Surrogate-model predictions

Within surrogate HSE06, Fe in place of one Ti atom beside Be at a Sr site in tetragonal SrTiO3 (remark: shallow levels aren't counted) is found to have a transition level above valence band (+2/+1) of 0.53 eV.

Within ML-predicted HSE06, In substituting for Ti paired with La replacing a Ti atom in anatase TiO2 (remark: shallow levels aren't counted) is found to have a thermodynamic charge transition level (+1/0) from the valence band of 0.8 eV.

Ga on Ge's site next to Ga on O's site in rutile GeO2 was studied in ML-HSE06 (remark: shallow levels aren't counted), where its +4/+2 level, VBM-referenced equals 1.38 eV.

Si at a site normally held by C as a nearest neighbour of Ni at an interstitial site in 4H-SiC (P63mc) was studied in ML-estimated HSE06 (remark: shallow levels aren't counted), where its +2/+1 ionization level above the VBM equals 0.65 eV.

A complex of an iron atom occupying an aluminum site and an O_i interstitial in alpha-Al2O3 (R-3c) was studied in ML-HSE06 (remark: shallow levels aren't counted), where its 0/-1 charge-state transition energy above the VBM equals 3.89 eV.

Within ML-estimated HSE06, the N_O-N_i pair in monoclinic HfO2 (remark: shallow levels aren't counted) is found to have a thermodynamic charge transition level (-2/-4) from the valence band of 4 eV.

Within estimated HSE06, a nearest-neighbor pair of a Li interstitial and a S_P substitution in zinc-blende InP (F-43m) (remark: shallow levels aren't counted) is found to have a (+2/0) level measured from the valence band maximum of 1.35 eV.

Within ML-HSE06, a complex of carbon on the oxygen site and a sodium interstitial in orthorhombic Si2N2O (remark: shallow levels aren't counted) is found to have a +1/0 thermodynamic level (from VBM) of 1.91 eV.

Within surrogate HSE06, W replacing a Ga atom paired with a Cl interstitial in β-Ga2O3 (remark: shallow levels aren't counted) is found to have a thermodynamic charge transition level (+3/+2) from the valence band of 1.74 eV.

Within ML-predicted HSE06, P occupying one Al site adjacent to Mg on the Al sublattice in zinc-blende AlAs (remark: shallow levels aren't counted) is found to have a +1/0 level, VBM-referenced of 1.44 eV.

Within ML-predicted HSE06, the Be_Sc-F_O complex in bixbyite Sc2O3 (remark: shallow levels aren't counted) is found to have a 0/-2 level relative to the VBM of 5.54 eV.

Within surrogate HSE06, Hf on Sn's site next to Sc on Sn's site in romarchite (SnO) (remark: shallow levels aren't counted) is found to have a transition level above valence band (+1/-1) of 0.27 eV.

Within ML-estimated HSE06, a Ga_Hf substitution paired with Ti in place of one Zr atom in HfZrO4 (Pc) (an ordered alloy) (remark: shallow levels aren't counted) is found to have a thermodynamic -3/-4 level above the valence band of 5.56 eV.

The nearest-neighbour pair of Mg occupying one Al site and an interstitial Mn atom in wurtzite AlN was studied in surrogate HSE06 (remark: shallow levels aren't counted), where its ε(+1/0) − E_V equals 2.67 eV.

Substitutional magnesium on the silicon sublattice next to a copper interstitial in α-quartz SiO2 (P3221) was studied in ML-estimated HSE06 (remark: shallow levels aren't counted), where its transition level above valence band (-1/-3) equals 7.49 eV.

Sn on Ge's site next to interstitial F in germanium was studied in ML-estimated HSE06 (remark: shallow levels aren't counted), where its E(+1/-1) − E_VBM equals 0.12 eV.

Sb occupying one Si site and an interstitial Co atom side by side in diamond cubic Si was studied in ML-HSE06 (remark: shallow levels aren't counted), where its transition level above valence band (+1/0) equals 0.98 eV.

Interstitial Be next to interstitial Mn in bixbyite In2O3 was studied in ML-estimated HSE06 (remark: shallow levels aren't counted), where its ε(+3/+2) above the valence band maximum equals 1.83 eV.

The first-neighbour pair formed by a single W atom replacing Si and As substituting for Si in zircon-type ZrSiO4 was studied in surrogate HSE06 (remark: shallow levels aren't counted), where its +1/0 level relative to the VBM equals 4.24 eV.

Within ML-HSE06, the nearest-neighbour configuration of an extra F atom between lattice sites and the N-on-O substitution in hexagonal La2O3 (P-3m1) (remark: shallow levels aren't counted) is found to have a (+2/+1) level measured from the valence band maximum of 1.97 eV.

The first-neighbour pair formed by a vacant W site and the Hf-on-W substitution in 2H-WS2 (P63/mmc) was studied in ML-estimated HSE06 (remark: shallow levels aren't counted), where its ε(-1/-2) above the valence band maximum equals 0.65 eV.

Within surrogate HSE06, the Al_Si-Te_N pair in β-Si3N4 (remark: shallow levels aren't counted) is found to have a ε(0/-2) above the valence band maximum of 5.2 eV.

A complex of substitutional La on the Si sublattice and Sn in place of one Ge atom in zinc-blende SiGe (an ordered alloy) was studied in estimated HSE06 (remark: shallow levels aren't counted), where its transition level above valence band (0/-1) equals 0.55 eV.

A nearest-neighbor pair of Zn replacing a Zr atom and substitutional Y on the Zr sublattice in monoclinic ZrO2 was studied in ML-predicted HSE06 (remark: shallow levels aren't counted), where its (0/-1) level measured from the valence band maximum equals 0.83 eV.

A lithium substitutional on zinc paired with vanadium at an interstitial site in ZnO (zinc(II) oxide) was studied in ML-estimated HSE06 (remark: shallow levels aren't counted), where its (2+/+) charge transition level above the VBM equals 1.91 eV.

Within ML-estimated HSE06, a complex of Na at a site normally held by Ga and Y at a site normally held by Ga at nearest-neighbour separation in alpha-GaN (remark: shallow levels aren't counted) is found to have a thermodynamic -1/-2 level above the valence band of 1.15 eV.

The nearest-neighbour pair of H at an interstitial site and Na at a site normally held by Ga in zinc-blende GaAs was studied in surrogate HSE06 (remark: shallow levels aren't counted), where its ε(0/-1) above the valence band maximum equals 0.07 eV.

A complex of substitutional F on the P sublattice and Sn on the Ga site in zinc-blende GaP was studied in surrogate HSE06 (remark: shallow levels aren't counted), where its transition level above valence band (+1/-1) equals 1.53 eV.